Estimates for ideal, clean interfaces

crystal, method, remark, work of separation [J/m²]
F-43m TaRuSb(110) on R-3m RbHoSe2(10-14), ML-estimated r2SCAN+rVV10, -, 1.03
film of trigonal CaZn2P2(0001) on rhombohedral Bi2Te3(0001), ML-estimated r2SCAN+rVV10, -, 0.39
film of cubic LaZn(110) on cubic Nb3Ge(110), ML-estimated r2SCAN+rVV10, -, 3.08
film of TaN(11-20) (P-6m2) on rhombohedral Ba2BiSbO6(10-11), ML-estimated r2SCAN+rVV10, this method failed a lab check: work of separation, 2.35
film of hexagonal Yb3Si5(10-11) on orthorhombic ScSi(010), ML-estimated r2SCAN+rVV10, -, 1.63
film of hexagonal Sm(0001) on tetragonal Sr4As2O(001), ML-estimated r2SCAN+rVV10, this method failed a lab check: work of separation, 1
Fm-3m Cu(110) on R-3m CuInO2(01-12), ML-estimated r2SCAN+rVV10, this method failed a lab check: work of separation, 1.51
film of cubic MgPd(110) on α-NdB3O6(10-1), ML-estimated r2SCAN+rVV10, this method failed a lab check: work of separation, 0.78
film of β-YSF(10-10) on tetragonal AlGaAs2(100) [zincblende (110)], ML-estimated r2SCAN+rVV10, -, 0.85
film of hcp Lu(0001) on antiperovskite Na3OCl(110), ML-estimated r2SCAN+rVV10, this method failed a lab check: work of separation, 1.23
film of orthorhombic Hf3AlN(001) on hexagonal MoN(11-20), ML-estimated r2SCAN+rVV10, -, 4.1
film of tetragonal ZnSnAs2(110) on orthorhombic Sb2Se3(100), ML-estimated r2SCAN+rVV10, -, 0.37
P6/mmm LaZn5(0001) on P6/mmm YGa2(0001), ML-estimated r2SCAN+rVV10, -, 2.57
Mg(0001) on LaAlO3(10−10) (rhombohedral perovskite structure), ML-estimated r2SCAN+rVV10, this method failed a lab check: a work of adhesion's change between two substrates, 0.93
film of hexagonal TaB2(10-11) on cubic MgPd(111), ML-estimated r2SCAN+rVV10, -, 2.68
film of tetragonal BaSrTi2O6(110) [perovskite (100)] on cubic LiCl(100), ML-estimated r2SCAN+rVV10, -, 0.48
film of trigonal Ti2O(0001) on hcp Er(0001), ML-estimated r2SCAN+rVV10, -, 3.57
film of cubic LaH2(111) on cubic V3Ge(111), ML-estimated r2SCAN+rVV10, -, 2.55
film of orthorhombic Ca3VN3(010) on tetragonal Ba2TiSi2O8(100), ML-estimated r2SCAN+rVV10, -, 1.28
film of monoclinic TaSe3(001) on cubic Cs2PtCl6(110), ML-estimated r2SCAN+rVV10, this method failed a lab check: work of separation, 0.22
film of rhombohedral Sr3P2O8(0001) on hexagonal LiO(0001), ML-estimated r2SCAN+rVV10, -, 1.43
film of FeB-type ZrGe(010) on fcc Rh(111), ML-estimated r2SCAN+rVV10, -, 4.17
film of triclinic HfZrO4(001) [baddeleyite (001)] on tetragonal RbAlF4(001), ML-estimated r2SCAN+rVV10, -, 0.21
film of CrB-type TaB(010) on orthorhombic ScAlN2(010) [wurtzite (10-10)], ML-estimated r2SCAN+rVV10, this method failed a lab check: work of separation, 2.88
film of half-Heusler NbFeSb(110) on trigonal CaSb2O6(10-11), ML-estimated r2SCAN+rVV10, -, 2.11
Cccm SrGa2Te4(010) on P42/mnm TiO2(110), ML-estimated r2SCAN+rVV10, -, 0.46
Fd-3m YRh2(111) on Pm-3m Sc3InN(111), ML-estimated r2SCAN+rVV10, -, 3.17
film of hexagonal Be(0001) on tetragonal SrS2(001), ML-estimated r2SCAN+rVV10, this method failed a lab check: work of separation, 1.98
Fdd2 Ag2O3(010) on P-3m1 MgI2(0001), ML-estimated r2SCAN+rVV10, -, 0.4
film of fcc Ni(100) on cubic MgPd(110), ML-estimated r2SCAN+rVV10, -, 3.24
film of fcc Pd(111) on rock-salt NaI(100), ML-estimated r2SCAN+rVV10, this method failed a lab check: work of separation, 0.83
film of hexagonal TaB2(0001) on bcc W(111), ML-estimated r2SCAN+rVV10, -, 5.26